ML-r2SCAN+rVV10 with HSE06 band edges predicts that orthorhombic P(010) contacted by fcc Al(111) (remark: this method failed a lab check) has an electron barrier height of 0.27 eV. ML-r²SCAN gives the (011) Sr₈CuSn₇O₂₄ surface (Ibam, #72) a VBM depth below vacuum of 5.39 eV. ML-r2SCAN+rVV10 with HSE06 band edges predicts that the rhombohedral Ca₂AsI(101̄4)/cubic KMgF₃(100) heterojunction has a valence band offset of Ca₂AsI with respect to KMgF₃ of 6.12 eV. ML-r2SCAN with HSE06's shift predicts that 87SiO₂-5.6P₂O₅-4.5Y₂O₃-2.8B₂O₃ glass (mol%) (remark: a learned potential made the glass; this method failed a lab check) has an estimated optical gap E_opt from Tauc extrapolation of 7.02 eV. ML-r²SCAN gives Zn2La2MgTi3O12 (P21/c) a hole effective mass mp* of 2.87 m_e. ML-r2SCAN+rVV10 with HSE06 band edges gives Pm-3m ScAl3(110) on P-62m SrP(10-10) (remark: this method failed a lab check) an electron barrier height of 0.28 eV. ML-r2SCAN+rVV10 with HSE06 band edges gives SiO₂(111) (α-cristobalite structure) with an Os(0001) overlayer an electron barrier height of 4.95 eV. ML-r²SCAN predicts that Hf3TiC4 (Cmmm) has an E_f of -1.02 eV/atom. ML-r2SCAN on a learned potential's paths predicts that La migration by the vacancy mechanism in La5Si3 (P63/mcm) (path: the easiest) has a migration barrier of 0.71 eV. ML-r²SCAN predicts that the (0001) surface of Cs9K3B24S40Br4 (R3m) has a surface formation energy of 0.13 J/m². ML-r2SCAN with hybrid band edges gives the a-Hf₀.₈Ga₀.₂O₁.₉/3C-SiC insulator-semiconductor interface (remark: a learned potential made the glass; this method failed a lab check) an electron barrier height of 2.15 eV. ML-r2SCAN with HSE06 band edges predicts that a Fe_S center in CuAu₃₁S₁₆ (R3̄m, #166) (remark: further charges may be stable) has a charge-state transition level (0/-1) referenced to the VBM of 1.34 eV. ML-HSE06 + spin-orbit coupling gives AlAs0.0625P0.0625Sb0.875/InP on InAs(001) (remark: this method failed a lab check) a conduction band offset of InP with respect to AlAs₀.₀₆₂₅P₀.₀₆₂₅Sb₀.₈₇₅ of -0.88 eV. ML-HSE06 + spin-orbit coupling predicts that the MgTe₀.₂₅Se₀.₇₅–Cd₀.₇₅Zn₀.₂₅Se heterointerface grown on ZnTe(001) (remark: this method failed a lab check) has a conduction band offset of Zn₀.₂₅Cd₀.₇₅Se with respect to MgSe₀.₇₅Te₀.₂₅ of -1.16 eV. ML-r²SCAN gives Sr₃SnO₄ (R3m, #160) an ε∞ of 4.25. ML-r²SCAN predicts that HfSi₂ on β-Ga₂O₃(2̄01) has an interfacial energy of -2.35 J/m². ML-r²SCAN gives the (10-12) surface of Ta2Be3 (P-3m1) a surface formation energy of 2.80 J/m². ML-r²SCAN gives a neutral N vacancy in V3Zr2N4 (C2/m) (N-rich) an E_f of 2.92 eV. ML-HSE06 predicts that an In_Cd center in ordered Cd₀.₅Zn₀.₅Te (Cm, #8) (remark: further charges may be stable) has a charge-state transition level (+1/0) referenced to the VBM of 1.77 eV. ML-r2SCAN+rVV10 gives La₂MgS₄ (I4̄2d, #122) an E_f of -2.23 eV/atom. ML-r2SCAN+rVV10 predicts that Ti-terminated TiB₂(0001) (aluminium diboride structure) with a Pt(001) overlayer (remark: this method failed a lab check) has an ideal work of separation (W_sep) of 6.40 J/m². ML-r²SCAN gives Li2HfF6 (P-31m) a shear modulus of elasticity of 42.6 GPa. ML-HSE06 + spin-orbit coupling gives In0.5Al0.5As0.9375Sb0.0625/AlAs0.0625Sb0.9375 on Zn0.5Cd0.5Te(110) (remark: this method failed a lab check) a conduction band offset of AlAs₀.₀₆₂₅Sb₀.₉₃₇₅ with respect to In₀.₅Al₀.₅As₀.₉₃₇₅Sb₀.₀₆₂₅ of 1.19 eV. ML-r2SCAN+D4 predicts that AgAlP₂Se₆ (C2, #5) (temperature: 300) has an isotopically pure average lattice thermal conductivity at 300 K (r2SCAN, BTE) of 0.80 W/(m K). ML-r²SCAN gives LiMgTaO₄ (P4₁22, #91) an ε∞ (r2SCAN) of 3.45. ML-r2SCAN+rVV10 predicts that C12H11N5O (P21) has an estimated band gap Eg of 3.09 eV. ML-r2SCAN+rVV10 gives 71HfO₂-22CaO-7TiO₂ glass (mol%) (remark: a learned potential made the glass) an E of 126 GPa. ML-r2SCAN+rVV10 predicts that amorphous Co36La23Hf23Y18 oxide (remark: a learned potential made the glass) has a formation energy E_f of -3.20 eV/atom. ML-r²SCAN predicts that Zr₆MnP₂ (P6̄2m, #189) has an estimated band gap Eg of 0.00 eV. ML-r²SCAN predicts that Ta16VSbC8 (P3) has an incompressibility of 256 GPa. ML-r²SCAN predicts that a dilute Mn impurity in W has a solution enthalpy referenced to the pure solute element of 0.63 eV. ML-r2SCAN with HSE06 band edges gives a Zr_Nd center in SrNdMgTaO₆ (Pc, #7) (remark: further charges may be stable; 4f levels left out) a charge-state transition level (+1/0) referenced to the VBM of 4.86 eV.